At the ML-DFT (r2SCAN) level, Ti2CoAl2 (space group I41/amd) shows an interband contribution to ε_2 at 5 eV of 8.41.
According to ML-DFT (r2SCAN), Y2WCoSi2O (space group Cm) has an interband contribution to ε_2 at 5 eV of 8.10.
At the ML-DFT (r2SCAN) level, TbAs (space group Fm-3m) shows an interband contribution to ε_2 at 5 eV of 9.5.
At the ML-DFT (r2SCAN) level, Ca3Cu2Ga4 (space group C2/m) shows an interband contribution to ε_2 at 5 eV of 5.82.